Surrogate-model predictions

Q: What does ML-r2SCAN+rVV10 give for Im-3m Fe(111) on P42/mnm Ti2N(111)?
A: The separation work is 4.18 J/m2.

Q: What does ML-r2SCAN+rVV10 give for P21/c NdPO4(010) on R-3 TiNb3O6(10-11)?
A: The separation work is 1.25 J/m2.

Task: estimate the ML-r2SCAN+rVV10 result for tetragonal WB(001) deposited on rhombohedral KNdTe2(10-14) (remark: this method failed a lab check: work of separation).
Answer: separation work 1.03 J/m2

Task: estimate the ML-r2SCAN+rVV10 result for β-Mo2N(100) deposited on orthorhombic Na2PtO2(001) (remark: this method failed a lab check: work of separation).
Answer: separation work 0.78 J/m2

Task: estimate the ML-r2SCAN+rVV10 result for fcc Ag(110) deposited on orthorhombic HfSi(001).
Answer: separation work 2.29 J/m2

Q: What does ML-r2SCAN+rVV10 give for rhombohedral IrF3(10-11) deposited on HfO2(001) (Pbca)?
A: The separation work is 1.52 J/m2.

Task: estimate the ML-r2SCAN+rVV10 result for fcc Rh(111) deposited on cubic KBr(100) (remark: this method failed a lab check: work of separation).
Answer: separation work 0.53 J/m2

Q: What does ML-r2SCAN+rVV10 give for tetragonal CuAl2(101) deposited on orthorhombic CoGe2(111)?
A: The separation work is 2.18 J/m2.

Q: What does ML-r2SCAN+rVV10 give for cubic NiMnSb(111) deposited on tetragonal TiH2(101)?
A: The separation work is 2.33 J/m2.

Task: estimate the ML-r2SCAN+rVV10 result for TiN(001) on a B-terminated TiB2(0001) substrate (remark: this method has passed no lab check, and failed one on pairs that react).
Answer: ideal work of separation (W_sep) 2.77 J/m2

Q: What does ML-r2SCAN+rVV10 give for hexagonal La(0001) deposited on cubic LaSn3(100)?
A: The separation work is 2.35 J/m2.

Q: What does ML-r2SCAN+rVV10 give for B2 YAg(100) deposited on rhombohedral Ni3C(10-14)?
A: The separation work is 4.08 J/m2.

Q: What does ML-r2SCAN+rVV10 give for trigonal Ti3O(10-11) deposited on tetragonal TiGa3(001)?
A: The separation work is 3.5 J/m2.

Task: estimate the ML-r2SCAN+rVV10 result for CoAl(110) on a Pd2Si(0001) substrate (remark: this method has passed no lab check, and failed one on pairs that react).
Answer: ideal work of separation (W_sep) 3.27 J/m2

Q: What does ML-r2SCAN+rVV10 give for hexagonal Ru(0001) deposited on skutterudite IrSb3(110) (remark: this method failed a lab check: work of separation)?
A: The separation work is 2.68 J/m2.

Task: estimate the ML-r2SCAN+rVV10 result for cubic LaRu2(100) deposited on TiSi2-type RuAl2(001) (remark: this method failed a lab check: work of separation).
Answer: separation work 3.02 J/m2